Machine-learning estimates, not calculations

Fm-3m ScS(100) on Pm-3m AuZn(111)
functional: ML-predicted r2SCAN+rVV10
work of separation: 1.39 J/m²

Ru(0001)/Nb2C(01−11) (anti-CdI2 type) stack
functional: ML-predicted r2SCAN+rVV10
remark: this method has passed no lab check, and failed one on pairs that react
work of separation: 4.81 J/m²